Machine-learning estimates, not calculations

Q: What does estimated r2SCAN+rVV10 give for the Ni(100) (Fm-3m)/Pd7Se4(010) (P21212) interface?
A: The work per unit area to separate the interface into two free surfaces is 2.9 J m-2.

Q: What does estimated r2SCAN+rVV10 give for the Zr5Al3C(10-10) (P63/mcm)/Cu2GeTe3(010) (Imm2) interface?
A: The work per unit area to separate the interface into two free surfaces is 2.27 J m-2.

Q: What does estimated r2SCAN+rVV10 give for P63/mmc Tl(10-11) on P-6m2 NbN(10-10)?
A: The work per unit area to separate the interface into two free surfaces is 1.01 J m-2.

Q: What does estimated r2SCAN+rVV10 give for the Ir(110) (Fm-3m)/TiW(110) (Fd-3m) [bcc (110)] interface?
A: The work per unit area to separate the interface into two free surfaces is 6.18 J m-2.

Task: estimate the estimated r2SCAN+rVV10 result for Fm-3m HfN(100) on I4/mcm Ta2B(001).
Answer: work per unit area to separate the interface into two free surfaces 2.93 J m-2

Task: estimate the estimated r2SCAN+rVV10 result for the V3Si(110) (Pm-3n)/Cu(111) (Fm-3m) interface.
Answer: work per unit area to separate the interface into two free surfaces 3.89 J m-2

Q: What does estimated r2SCAN+rVV10 give for the ErSb(100) (Fm-3m)/Co2AlSi2(01-11) (P-3m1) interface?
A: The work per unit area to separate the interface into two free surfaces is 1.59 J m-2.

Task: estimate the estimated r2SCAN+rVV10 result for R-3m HgIn(10-14) on P-3m1 SnS2(0001) (remark: this method failed a lab check: work of separation).
Answer: work per unit area to separate the interface into two free surfaces 0.5 J m-2

Task: estimate the estimated r2SCAN+rVV10 result for the MgAg(110) (Pm-3m)/K2PtCl6(110) (Fm-3m) interface (remark: this method failed a lab check: work of separation).
Answer: work per unit area to separate the interface into two free surfaces 0.76 J m-2

Task: estimate the estimated r2SCAN+rVV10 result for Cmcm ZrSi2(001) on R-3c LaAlO3(11-20) (remark: this method failed a lab check: work of separation).
Answer: work per unit area to separate the interface into two free surfaces 1.21 J m-2

Q: What does estimated r2SCAN+rVV10 give for P-3m1 SrMg2N2(0001) on Fm-3m ThO2(111)?
A: The work per unit area to separate the interface into two free surfaces is 0.82 J m-2.

Task: estimate the estimated r2SCAN+rVV10 result for the YB12(110) (Fm-3m)/RbDyO2(10-14) (R-3m) interface (remark: this method failed a lab check: work of separation).
Answer: work per unit area to separate the interface into two free surfaces 1.41 J m-2